amorphous Hf90Ta10 oxide; ML-r2SCAN+rVV10 (remark: a learned potential made the glass); Young's modulus: 147 GPa
a-In2O3-ZnO-ZrO2-Bi2O3 (28.1 mol% ZnO, 23.7 mol% ZrO2 and 11.1 mol% Bi2O3, balance In2O3); ML-r2SCAN+rVV10 (remark: a learned potential made the glass); Young's modulus: 92 GPa
a-SnO2-Al2O3-GeO2 (27.2 mol% GeO2 and 18.3 mol% Al2O3, balance SnO2); ML-r2SCAN+rVV10 (remark: a learned potential made the glass); Young's modulus: 125 GPa
a-Ga2O3-ZnO-WO3 (31.7 mol% ZnO and 9.5 mol% WO3, balance Ga2O3); ML-r2SCAN+rVV10 (remark: a learned potential made the glass); Young's modulus: 99 GPa